Surrogate-model predictions

crystal, theory, remark, result
chromium(110)/Ti-ended pentatitanium trisilicide (10−11) interface, surrogate r2SCAN+rVV10, "this method has passed no lab check, and failed one on pairs that react", interface separation energy 3.65 J m⁻²
cubic ZrRh3(110) on top of tetragonal iron platinum (001), surrogate r2SCAN+rVV10, -, work of separation per unit area 4.72 J m⁻²
I4/mcm Mo2B(001) on C2/m Gd3BiO3(100), surrogate r2SCAN+rVV10, this method failed a lab check: work of separation, work of separation per unit area 2.74 J m⁻²
Fm-3m Mg2Sn(110) on Fddd Sc2Te3(001), surrogate r2SCAN+rVV10, -, work of separation per unit area 0.6 J m⁻²
I41/amd Sn(101) on Pnma LaBO3(011), surrogate r2SCAN+rVV10, this method failed a lab check: work of separation, work of separation per unit area 0.47 J m⁻²
tetragonal lanthanum copper oxyselenide (102) on top of cubic copper tantalum telluride (110), surrogate r2SCAN+rVV10, -, work of separation per unit area 0.58 J m⁻²
cubic rubidium fluoride (100) on top of cubic HoAuSn(110), surrogate r2SCAN+rVV10, -, work of separation per unit area 0.67 J m⁻²
hexagonal indium nitride (0001)A on top of rhombohedral chromium triiodide (0001), surrogate r2SCAN+rVV10, -, work of separation per unit area 0.36 J m⁻²
orthorhombic Ta3S2(010) on top of cubic sodium chloride (100), surrogate r2SCAN+rVV10, this method failed a lab check: work of separation, work of separation per unit area 0.21 J m⁻²
Fm-3m LiCl(100) on Fd-3m MgAl2O4(100), surrogate r2SCAN+rVV10, -, work of separation per unit area 0.87 J m⁻²
nickel(111)/TaN-ended tungsten carbide-structured tantalum nitride (10−11) interface, surrogate r2SCAN+rVV10, "this method has passed no lab check, and failed one on pairs that react", interface separation energy 3.91 J m⁻²
molybdenum(110)/Ti-ended calcium titanate (010) interface, surrogate r2SCAN+rVV10, this method failed a lab check: a work of adhesion's change between two substrates, interface separation energy 2.04 J m⁻²
Cmcm TiSi2(021) on R-3m Sr2NBr(0001), surrogate r2SCAN+rVV10, this method failed a lab check: work of separation, work of separation per unit area 0.24 J m⁻²
tetragonal CuAu(110) on top of tetragonal ruthenium dioxide (101), surrogate r2SCAN+rVV10, -, work of separation per unit area 1.6 J m⁻²
P-6m2 NbN(10-12) on Pm-3m TmIn3(100), surrogate r2SCAN+rVV10, -, work of separation per unit area 3.04 J m⁻²
cubic VIr3(100) on top of tetragonal trinickel phosphide (100), surrogate r2SCAN+rVV10, -, work of separation per unit area 4.76 J m⁻²
cubic palladium(110) on top of monoclinic SrBiO3(010), surrogate r2SCAN+rVV10, this method failed a lab check: work of separation, work of separation per unit area 1.8 J m⁻²
P63/mmc NiAs(10-10) on Fddd InOF(101), surrogate r2SCAN+rVV10, this method failed a lab check: work of separation, work of separation per unit area 0.76 J m⁻²
tetragonal nickel fluoride (110) on top of cubic Ca3SnO(110), surrogate r2SCAN+rVV10, -, work of separation per unit area 1.2 J m⁻²
cubic calcium fluoride (110) on top of cubic ScAuSn(110), surrogate r2SCAN+rVV10, -, work of separation per unit area 0.95 J m⁻²
orthorhombic molybdenum digermanide (001) on top of orthorhombic V2MoO8(010), surrogate r2SCAN+rVV10, this method failed a lab check: work of separation, work of separation per unit area 2.08 J m⁻²
monoclinic Ni5Ge3(100) on top of trigonal Co2AlSi2(11-20), surrogate r2SCAN+rVV10, -, work of separation per unit area 3.27 J m⁻²
Pm-3m TiTc(100) on I4/m Ti5Se4(110), surrogate r2SCAN+rVV10, -, work of separation per unit area 2.46 J m⁻²
Pm-3n Nb3Ge(100) on P63/mmc Ti2GaN(0001), surrogate r2SCAN+rVV10, -, work of separation per unit area 4.43 J m⁻²
hexagonal vanadium aluminum carbide (0001) on top of orthorhombic iridium monosilicide (101), surrogate r2SCAN+rVV10, -, work of separation per unit area 4.87 J m⁻²
Pm-3m CoGa(111) on Pnnm Ti2Se(100), surrogate r2SCAN+rVV10, -, work of separation per unit area 3.92 J m⁻²
hexagonal cobalt(10-11) on top of orthorhombic NdRhO3(001), surrogate r2SCAN+rVV10, this method failed a lab check: work of separation, work of separation per unit area 2.89 J m⁻²
P63/mmc Hf(0001) on P4/mmm MnPt(001), surrogate r2SCAN+rVV10, -, work of separation per unit area 4.43 J m⁻²
orthorhombic K2PtS2(001) on top of cubic calcium pyroniobate (110), surrogate r2SCAN+rVV10, -, work of separation per unit area 0.61 J m⁻²
cubic lead(110) on top of hexagonal beryllium(0001), surrogate r2SCAN+rVV10, -, work of separation per unit area 1.29 J m⁻²
orthorhombic YGe(010) on top of rhombohedral nickel subsulfide (10-11), surrogate r2SCAN+rVV10, -, work of separation per unit area 2.01 J m⁻²
cubic beryllium selenide (111)A on top of tetragonal calcium chromate (100), surrogate r2SCAN+rVV10, -, work of separation per unit area 1.09 J m⁻²